La3Zr2AlRuRh9 (space group C2/m, #12); ML-r2SCAN; localised surface plasmon Q factor (−ε1/ε2) for 633 nm light 0.0